Compound & Theory & Remark & EWF [eV] \\
\hline
film of TiN on ZrO$_2$ & ML-DFT (r2SCAN) & a learned potential made the glass; this method failed a lab check & 3.6 \\